Estimated by a model fitted to DFT

Calculations on the O_N-Cr_i complex in wurtzite GaN with ML-HSE06 yield a binding energy at E_F = the valence band's top of -1.79 eV.